Neither calculated nor measured, every value below is a machine-learned model's estimate of what the named method would find. Some random noise has been added.

With exchange and correlation described by ML-estimated DFT-r2SCAN, the interface segregation energy (lowest-energy interface site minus semiconductor bulk site) for a substitutional Sn atom located at the Si(100)/CaGe boundary (remark: an idealized interface) is -1.02 eV.
At the ML-estimated DFT-r2SCAN level, the segregation energy (final minus initial energy as the dopant leaves the semiconductor interior for the best interface site) for a single B atom replacing Si at the interface that Si(100) forms with Er (remark: an idealized interface) is -0.9 eV.
With the ML-estimated DFT-r2SCAN functional, the dopant segregation energy (positive if the dopant prefers the semiconductor interior to every interface site) for the Mo_i defect at the interface of Si(110) with an overlayer of ScCo (relaxed from COD 1523971) (remark: an idealized interface) works out to about -2.41 eV.
The ML-estimated DFT-r2SCAN data give the bulk-to-interface segregation energy for one Cr atom in an interstitial position at the plane of contact between Ti3Cu4 and Si(110) (remark: an idealized interface) as -2.8 eV.
For the interfacial segregation energy of interstitial vanadium at an interface site in the GdSi (FeB type)/Si(110) stack (remark: an idealized interface), ML-estimated DFT-r2SCAN yields -1.87 eV.
ML-estimated DFT-r2SCAN predicts the segregation energy (best interface site versus semiconductor bulk, negative values favour pile-up) for an interstitial W atom at the SiGe(100) face beneath a layer of Hf5Ge3 (remark: an idealized interface) to be -2.8 eV.
At the ML-estimated DFT-r2SCAN level, the dopant segregation energy for an interstitial Co atom at the plane of contact between Sn (white tin) and Si(110) (remark: an idealized interface) is -1.5 eV.
For the Ti3Pt5 (relaxed from COD 1522192)/Si(111) interface with an extra Ti atom between lattice sites (remark: an idealized interface), the segregation energy per dopant atom at the ML-estimated DFT-r2SCAN level of theory is about -2.0 eV.
For a system consisting of Co at an interstitial site sitting between the Ta5Sb4 film and the Ge(111) surface (remark: an idealized interface), the ML-estimated DFT-r2SCAN segregation energy (negative when the best interface site is more stable than a site inside the semiconductor) is about -2.2 eV.
For the BaGe/Si(100) heterointerface hosting one Mg atom in place of a host Si atom (remark: an idealized interface), the interface segregation energy at the ML-estimated DFT-r2SCAN level of theory is -2.06 eV.
